Calculated results with some random noise added

When the S_N-V_N pair in wurtzite GaN in P63mc is calculated with approximate HSE06, the binding energy associated with S_N(+1) + v_N(0) → S_N–v_N(+1) is 0.59 eV.
We ran approximate HSE06 on Sr substituting for La and substitutional N on the O site side by side in hexagonal La2O3 in P-3m1 (remark: the host may rearrange around N_O–Sr_La(+2)) and found that its ε(+3/+2) referenced to the valence band edge is 1.75 eV.
We ran approximate HSE06 on the Li_Zn-W_In complex in crystalline InGaZnO4, with Ga and Zn ordered in rows and found that its transition level for +2/+1 relative to the VBM is 1.59 eV.
When a nearest-neighbor pair of a H_i interstitial and phosphorus at a carbon site in diamond is calculated with approximate HSE06, the binding energy (positive if they attract) (P_C(+1) + H_i(0) → P_C–H_i(+1)) is 0.02 eV.
We ran approximate HSE06 on C on O's site next to N on O's site in alpha-quartz SiO2 (remark: C_O–N_O(-1) has rearranged away from the named sites; C_O–N_O(-1) may not be converged) and found that its binding energy (positive if they attract) (C_O(0) + N_O(-1) → C_O–N_O(-1)) is 1.34 eV.
When germanium at an yttrium site paired with hafnium replacing an yttrium atom in bixbyite Y2O3 is calculated with approximate HSE06 (remark: some electrons of Ge_Y(-2) may be the host's own), the energy released by the reaction Ge_Y(-2) + Hf_Y(+1) → Ge_Y–Hf_Y(-1) is 0.76 eV.
When the Ti_Si-V_Si complex in β-Si3N4 is calculated with approximate HSE06 (remark: the host may rearrange around Ti_Si–v_Si(-2); Ti_Si–v_Si can rearrange into a lower defect; v_Si can rearrange into a lower defect), the binding energy (positive if they attract) (Ti_Si(0) + v_Si(-2) → Ti_Si–v_Si(-2)) is 0.96 eV.
We ran approximate HSE06 on tellurium in place of one silicon atom paired with a carbon atom at an interstitial site in diamond cubic Si in Fd-3m (remark: the host may rearrange around Te_Si–C_i(+1)) and found that its ε(+2/+1) above the valence band maximum is 0.61 eV.
When a nearest-neighbor pair of an oxygen vacancy and an In_Sn substitution in α-SnO in P4/nmm is calculated with approximate HSE06, the binding energy with the Fermi level at mid-gap is 0.79 eV.
When the S-on-O substitution in the first coordination shell of N occupying one O site in wurtzite ZnO is calculated with approximate HSE06 (remark: N_O–S_O(+4) may not be converged; N_O–S_O can rearrange into a lower defect), the +4/+3 level, VBM-referenced is 0.49 eV.
We ran approximate HSE06 on substitutional O on the C site as a nearest neighbour of the As-on-Si substitution in 4H-SiC and found that its ε(+2/+1) − E_V is 0.65 eV.
We ran approximate HSE06 on the H interstitial as a nearest neighbour of Cl occupying one O site in α-Al2O3 in R-3c and found that its binding energy of the complex formed via Cl_O(+1) + H_i(+1) → Cl_O–H_i(+2) is 0.07 eV.
When a nearest-neighbor pair of a vacancy on the B site and Si at an As site in cubic BAs in F-43m is calculated with approximate HSE06, the complex binding energy for total charge -2 is 0.68 eV.
When a nearest-neighbor pair of a Ga_Zr substitution and C replacing an O atom in monoclinic ZrO2 in P21/c is calculated with approximate HSE06 (remark: the host may rearrange around C_O–Ga_Zr(+5); C_O–Ga_Zr(+5) may not be converged), the +5/+3 thermodynamic level (from VBM) is 2.06 eV.
When a nearest-neighbor pair of a vacant selenium site and a phosphorus atom occupying a selenium site in 2H-WSe2 is calculated with approximate HSE06 (remark: P_Se–v_Se(-2) has its parts in two layers), the -1/-2 charge-state transition energy above the VBM is 1.41 eV.
We ran approximate HSE06 on one N atom in an interstitial position paired with one N atom in an interstitial position at nearest-neighbour distance in monoclinic HfO2 in P21/c (remark: N_i can rearrange into a lower defect) and found that its neutral complex dissociation energy is 3.35 eV.
We ran approximate HSE06 on Na migration by the interstitial mechanism in GeO2 in P42/mnm (rutile, charge +1) and found that its rate-limiting migration barrier (along [0 0 1]) is 0.56 eV.
We ran approximate HSE06 on Hf substituting for Al next to S substituting for N in wurtzite AlN in P63mc (remark: at or just beyond a band edge in HSE06) and found that its ε(0/-1) above the valence band maximum is 5.47 eV.
We ran approximate HSE06 on the H interstitial in the first coordination shell of a vacancy left by a missing B atom in cubic BN (remark: v_B(-3) may not be converged) and found that its defect-pair binding energy for v_B(-3) + H_i(+1) → v_B–H_i(-2) is 7.22 eV.
When N substituting for P next to the In monovacancy in zinc-blende InP is calculated with approximate HSE06 (remark: N_P–v_In can rearrange into a lower defect; v_In can rearrange into a lower defect), the stabilization energy of the pair in N_P(0) + v_In(-3) → N_P–v_In(-3) is 0.4 eV.
We ran approximate HSE06 on N on O's site next to interstitial H in beta-Ga2O3 and found that its transition level for +2/0 relative to the VBM is 0.79 eV.
When N on the O sublattice in the first coordination shell of substitutional Al on the Mg site in rock-salt MgO is calculated with approximate HSE06, the thermodynamic charge transition level (+1/0) from the valence band is 1.85 eV.
We ran approximate HSE06 on the Y_Hf-H_i pair in HfSiO4 in I41/amd and found that its E_B (neutral) is 5.8 eV.
When In vacancy in cubic In2O3 is calculated with approximate HSE06, the ε(0/-3) referenced to the valence band edge is 1.75 eV.
When a nearest-neighbor pair of oxygen at a sulfur site and oxygen in place of one sulfur atom in bulk 2H-WS2 is calculated with approximate HSE06, the binding energy, neutral complex from neutral partners is -0.02 eV.
We ran approximate HSE06 on substitutional Te on the Ge sublattice diffusing with a Ge vacancy with charge -2 in Ge in Fd-3m (diamond-cubic) and found that its long-range migration barrier (in all three dimensions) is 1.21 eV.
We ran approximate HSE06 on As in place of one Te atom next to a V_Cd vacancy in zinc-blende CdTe (remark: the host may rearrange around As_Te–v_Cd(-1); As_Te–v_Cd can rearrange into a lower defect) and found that its CBM-referenced depth of ε(-1/-2) is 1.03 eV.
When La on the Hf sublattice as a nearest neighbour of the Ti_Hf substitutional defect in Hf0.5Zr0.5O2 in hafnia's polar orthorhombic form, with Hf and Zr in alternate (001) planes is calculated with approximate HSE06, the binding energy of the complex formed via La_Hf(-1) + Ti_Hf(0) → La_Hf–Ti_Hf(-1) is 0.34 eV.
When interstitial F atoms, q = -1 in wurtzite BeO is calculated with approximate r2SCAN, the hopping barrier for long-range diffusion (within the (0 0 1) plane) is 1.28 eV.
When interstitial H beside a Ga_Sn substitution in rutile SnO2 in P42/mnm is calculated with approximate HSE06, the binding energy of the 0 complex is 0.83 eV.
When In in interstitial configuration in charge state +3 in rhombohedral YOF is calculated with approximate HSE06 (remark: r2SCAN's barrier changed by +0.36 eV from the smaller supercell to the larger, so it may not be converged in the cell's size; In r2SCAN the search met a form with two or more host atoms on other elements' sites, 3.2 eV under the path's top; The lowest form's or the saddle's largest moves, in the smaller cell and then in HSE06, add up to over 0.8 Å, so HSE06's value is less sure), the migration barrier (within the (0 0 1) plane) is 3.26 eV.
When an Al atom occupying a Sc site beside Al in place of one Sc atom in cubic Sc2O3 is calculated with approximate HSE06, the binding energy (positive if they attract) (Fermi level at mid-gap) is -0.17 eV.